# ML estimates for real and hypothetical materials

Calculations on tetragonal ordered Ge0.5Si0.5Se2 in I-4 with ML-r²SCANh, of the electrons alone, at long wavelengths yield a refractive index of 2.49.
With ML-r2SCAN meta-GGA, we obtain for cubic HfCa6O8 in Fm-3m a refractive index of 1.83.
With ML-r2SCAN meta-GGA, we obtain for monoclinic Mo2Ti2Ba4K4S8O9 in P2_1/c a refractive index of 1.99.
Calculations on monoclinic Ag2Tl3Rb2KCl8 in P2/m with ML-HSEsol, of the electrons alone, at long wavelengths yield a refractive index of 1.79.
With ML-r²SCAN and r²SCAN+rVV10, we obtain for monoclinic MgCaSr2Te4 in P2/m a refractive index of 2.46.
With ML-r²SCAN, of the electrons alone, at long wavelengths, we obtain for CsCaP in P63/mmc a refractive index of 2.41.
With ML-r²SCAN and r²SCAN+rVV10, we obtain for monoclinic Be7MgS8 in C2 a refractive index of 2.17.
Calculations on Ba2HgIrO6 in Fm-3m with ML-HSE06, of the electrons alone, at long wavelengths yield a refractive index of 2.51.
With ML-HSE06 hybrid DFT, we obtain for Ca2VSi2Cl12F4 in Pm a refractive index of 1.621.
Calculations on RbSmP4O12 in C2/c with ML-r2SCAN meta-GGA yield a refractive index of 1.597.
Calculations on triclinic Al2VB2W2O10 in P-1 with ML-HSE06 hybrid DFT yield a refractive index of 2.04.
With ML-r²SCAN and HSE06, we obtain for monoclinic La3BiO6 in C2 a refractive index of 2.06.
With ML-HSE06 hybrid DFT, we obtain for La3Zn3Ge2SbS14 in P321 a refractive index of 2.47.
Calculations on monoclinic Al4B17C42N9 in P2_1 with ML-r²SCAN, of the electrons alone, at long wavelengths yield a refractive index of 2.67.
Calculations on monoclinic PaY2Rb2Se6 in C2/m with ML-HSE06 hybrid DFT yield a refractive index of 2.13.
Calculations on ErBi2O4Cl in P4/mmm with ML-HSE06 hybrid DFT yield a refractive index of 2.20.
With ML-HSE06 hybrid DFT, we obtain for Nd3YO6 in R-3 a refractive index of 1.91.
Calculations on BiSCl in Pnma with ML-HSE06 hybrid DFT yield a refractive index of 2.63.
Calculations on monoclinic GaCdAgTe3 in Cm with ML-r²SCAN and r²SCAN+rVV10 yield a refractive index of 3.08.
Calculations on Rb2LiGaCl6 in P3m1 with ML-r2SCAN meta-GGA yield a refractive index of 1.68.
Calculations on monoclinic U2Na4TeSeO14 in P2_1 with ML-r2SCAN meta-GGA yield a refractive index of 1.88.
With ML-r2SCAN meta-GGA, we obtain for tetragonal Bi2LaS4Cl in P4/mmm a refractive index of 2.90.
Calculations on monoclinic EuCsAsS3 in P2_1/c with ML-HSE06 hybrid DFT yield a refractive index of 2.14.
With ML-r2SCAN meta-GGA, we obtain for CaSn2(OH)6 in R-3 a refractive index of 1.83.
Calculations on monoclinic AuLaS2 in C2/m with ML-PBE0, of the electrons alone, at long wavelengths yield a refractive index of 2.37.
With ML-r²SCAN, of the electrons alone, at long wavelengths, we obtain for monoclinic Cd2RbBr5 in P2_1/m a refractive index of 1.86.
With ML-r2SCAN meta-GGA, we obtain for monoclinic SmNaP4O12 in C2/c a refractive index of 1.606.
Calculations on monoclinic Sm3KCs2P12O36 in C2/c with ML-r2SCAN meta-GGA yield a refractive index of 1.588.
With ML-HSE06 hybrid DFT, we obtain for monoclinic Se3Zn2 in Cc a refractive index of 2.57.
With ML-r2SCAN meta-GGA, we obtain for AlAg3WO6 in I4/mcm a refractive index of 2.31.
With ML-HSE06 hybrid DFT, we obtain for monoclinic AgYTeSe in P2_1 a refractive index of 2.90.
With ML-HSE06 hybrid DFT, we obtain for rhombohedral Fe3TaCaAs2O11 in R32 a refractive index of 2.09.